- In0.125Al0.875As/Al0.9375Ga0.0625As0.8125P0.1875 on GaAs(001): ML-HSE06 + spin-orbit coupling (remark: this method failed a lab check) E_c(second layer) - E_c(first layer) -0.1 eV
- chalcopyrite BeGeP₂, aluminum at the germanium position: ML-HSE06 (remark: further charges may be stable) transition level ε(0/-1) measured from the VBM 0.0 eV
- CaF₂ (110) (fluorite structure) with a Ni (001) overlayer: ML-r2SCAN+rVV10 (remark: this method failed a lab check) interface separation energy 0.7 J/m^2
- NiSi (111)/PtO₂ (010) stack: ML-r2SCAN+rVV10 (remark: this method failed a lab check) work of separation per unit area 3.8 J/m^2
- SrTiO₃ [P1̄], (001) surface: ML-r2SCAN surface energy γ 0.6 J/m^2
- Hf₃Rh₅/SiGe (100) stack: ML-r2SCAN interface energy per unit area 0.4 J/m^2
- La₆RuIr₂ [P2₁/c]: ML-r2SCAN bare plasma frequency ω_pl 1.9 eV
- PdAs₂/InP (100) stack: ML-r2SCAN interface energy per unit area 0.8 J/m^2
- Rb₂U₂O₇ [Imma]: ML-r2SCAN ΔH_f -3.1 eV/atom
- AlGa₄AsAu₂Se₁₀ [P1̄], chromium at the gallium position: ML-r2SCAN+rVV10 with HSE06 band edges (remark: further charges may be stable) transition level ε(0/-1) measured from the VBM 1.0 eV
- single-layer ZrSe₂/NbC (100) interface: ML-r2SCAN+rVV10 ideal work of separation (unrelaxed) 0.9 J/m^2
- La₃YAg₄ [P4/mmm]: ML-r2SCAN predicted energy gap 0.0 eV
- SrCaCd₂F₈ [R3c], v(Ca) migration, ion charge: 2, path: the easiest: ML-HSE06 on a learned potential's paths migration energy ΔE_m 1.8 eV
- Zr₃Ag₂B₄ [R3̄m], (011̄5) surface: ML-r2SCAN workfunction 3.8 eV
- Fe₂Si₃ [Pbcn], one iron and one silicon atom with their lattice sites swapped, charge: 0: ML-r2SCAN antisite pair formation energy (nearby sites) 3.5 eV
- CsAgO (110)/CsICl₂ (112̄0) stack: ML-r2SCAN+rVV10 (remark: this method failed a lab check) work of separation per unit area 0.2 J/m^2
- LaB₂CrThO₄Te [P4/nmm], temperature: 300: ML-r2SCAN isotopically pure average lattice thermal conductivity at room temperature (r2SCAN, BTE) 6 W/(m·K)
- NbIr on diamond(001): ML-r2SCAN interface energy per unit area 4.1 J/m^2
- CaF₂ (111) (fluorite structure) with a Tl (0001) overlayer: ML-r2SCAN+rVV10 (remark: this method failed a lab check) interface separation energy 0.3 J/m^2
- In₀.₇₅Ga₀.₂₅As₀.₈₇₅P₀.₁₂₅/AlAs₀.₆₂₅P₀.₃₇₅ heterojunction, (001) orientation, at the in-plane lattice constant of In₀.₃₁₂₅Al₀.₆₈₇₅P: ML-HSE06 + spin-orbit coupling (remark: this method failed a lab check) E_v(first layer) - E_v(second layer) 1.0 eV
- YRh₂/N-terminated diamond (110) stack: ML-r2SCAN interface energy per unit area 5.0 J/m^2
- MgCu₂Ni₃Te₂O₁₂ [P3]: ML-r2SCAN+U, with HSE06's ε∞ static relative permittivity 11
- Ag2FeInTe4 [I-42m]: ML-G0W0 with spin-orbit coupling predicted energy gap 0.7 eV
- MnInGaAlO₆ [Pna2₁]: an ML model of an optimally tuned hybrid with spin-orbit coupling predicted energy gap 3.6 eV